Estimates for ideal, clean interfaces

compound & theory & remark & work of separation W_sep [J m-2] \\
\hline
Zr2InN(0001)/BiOI(001) interface & estimated r²SCAN+rVV10 & this method failed a lab check: work of separation & 0.92 \\
GaSb(100)/PtO2(110) interface & estimated r²SCAN+rVV10 & - & 2.08 \\
TeO3(01-12)/GaAsO4(01-12) interface & estimated r²SCAN+rVV10 & - & 1.8 \\
Ir(111)/B-terminated MoB2(0001) & estimated r²SCAN+rVV10 & this method has passed no lab check, and failed one on pairs that react & 4.09 \\
Ba2MgWO6(100)/CsPbCl3(100) interface & estimated r²SCAN+rVV10 & - & 1.05 \\
P63/mcm Ti5Si3(10-11) on Pbcn Mo2C(101) & estimated r²SCAN+rVV10 & - & 4.57 \\
Yb(111)/Ge4As2Te7(0001) interface & estimated r²SCAN+rVV10 & this method failed a lab check: work of separation & 1.42 \\
Mo(100)/Cd(0001) interface & estimated r²SCAN+rVV10 & - & 2.51 \\
PtAs2(110)/tetragonal GeO2(110) interface & estimated r²SCAN+rVV10 & - & 0.93 \\
LaZn5(11-21)/Pd2B(010) interface & estimated r²SCAN+rVV10 & - & 2.88 \\
Tl(0001)/MgMoN2(0001) interface & estimated r²SCAN+rVV10 & this method failed a lab check: work of separation & 1.48 \\
NbAs2(001)/1T'-MoTe2(001) interface & estimated r²SCAN+rVV10 & - & 1.3 \\
PtSi(011)/YSb(100) interface & estimated r²SCAN+rVV10 & - & 1.35 \\
Cd(10-10)/CaGe2O5(10-1) interface & estimated r²SCAN+rVV10 & this method failed a lab check: work of separation & 0.94 \\
TiB2(10-12)/SnS(100) interface & estimated r²SCAN+rVV10 & this method failed a lab check: work of separation & 1.98 \\
Hf5Te4(100)/Pt(100) interface & estimated r²SCAN+rVV10 & - & 3.32 \\
PrH2(110)/Ag(111) interface & estimated r²SCAN+rVV10 & - & 1.39 \\
Mo5Si3(100)/fcc Co(100) interface & estimated r²SCAN+rVV10 & - & 4.85 \\
I4/mcm W5Si3(100) on Fmmm Cs2P3(001) & estimated r²SCAN+rVV10 & this method failed a lab check: work of separation & 0.81 \\
FePt(101)/IrGe4(0001) interface & estimated r²SCAN+rVV10 & - & 2.79 \\
TaMoN(001)/TlBr(110) interface & estimated r²SCAN+rVV10 & this method failed a lab check: work of separation & 0.82 \\
WS2(0001)/SnSe(100) [Pnma] interface & estimated r²SCAN+rVV10 & - & 0.37 \\
Ni2Si(001)/PbS(110) interface & estimated r²SCAN+rVV10 & this method failed a lab check: work of separation & 1.55 \\
Ni2B(101)/Ta2Si(101) interface & estimated r²SCAN+rVV10 & - & 4.68 \\
NbSe2(0001)/δ-NbN(100) interface & estimated r²SCAN+rVV10 & - & 1.7 \\
K3Sb(10-11)/SiSe2(110) interface & estimated r²SCAN+rVV10 & - & 0.37 \\
Ru(0001)/CuAu3(111) interface & estimated r²SCAN+rVV10 & - & 3.38 \\
P4/mbm Nb3B2(111) on P21/c La2Si2O7(001) & estimated r²SCAN+rVV10 & this method failed a lab check: work of separation & 1.66 \\
Ge2Sb2Te5(0001)/MgB4(100) interface & estimated r²SCAN+rVV10 & - & 0.52 \\
Pb(001)/BaSO4(100) & estimated r²SCAN+rVV10 & this method failed a lab check: a work of adhesion's change between two substrates & 0.36 \\
Al(111) on LiYF4(101) (scheelite structure) & estimated r²SCAN+rVV10 & this method failed a lab check: a work of adhesion's change between two substrates & 0.39 \\
HfSiS(001)/HoTe(100) interface & estimated r²SCAN+rVV10 & - & 0.66 \\